Estimates, from a fitted model

For each compound: ML-estimated volume per atom [Å³ per atom]; ML-estimated melting point [K]; ML-estimated heat of formation [eV/atom]
InS3Tb, 22, 1400, -1.53
Sb3Pd, 25, 870, -0.28
Ba3As4, 32, 1400, -1.10
Na2NiH6Ba4N4O3, 14.3, 1000, -1.17
Er(As3Os)4, 18.0, 1700, -0.39
Si2H6O0.97S0.03, 12.6, 280, -0.42
Fm-3m Mg0.97Sr0.03O, 9.6, 2800, -3.11
KBaSm5O9, 16.3, 2200, -3.48
Li5FeP2O8F2, 10.2, 1100, -2.61
Zn0.91Cd0.09Te, 29, 1400, -0.59
Rb3MnB4N4O2, 15.6, 1200, -1.39
Zn0.85Fe0.15Se, 23, 1500, -0.78
Rb2SrN12, 16.8, 680, -0.02
SbAlW5, 16.3, 2300, 0.06
Mg7In2Se6F8, 17.4, 1400, -2.37
Ce5Ge2Br9, 32, 1200, -1.94